ML-r²SCAN+rVV10 gives an YPt<sub>2</sub>(100) [Fd-3m]/BiPO<sub>4</sub>(0001) [P3<sub>1</sub>21] junction (remark: this method failed a lab check) a W<sub>sep</sub> of 2.78 J m-2.